A fitted model's guesses for possibly hypothetical materials (not first-principles results):

- monolayer WSi2N4 on Nb(100): ML-r²SCAN+rVV10 unrelaxed work of separation 0.79 J/m²